A fitted model's guesses for possibly hypothetical materials.

β-Al1.25In0.5Ga0.25O3–β-(AlxGa1−x)2O3 (x = 0.75) heterointerface (substrate: β-Al1.5Ga0.5O3(010)) by an ML model of a dielectric-dependent hybrid with spin–orbit coupling (remark: this method failed a lab check) => electron barrier from the first layer into the second layer 1.32 eV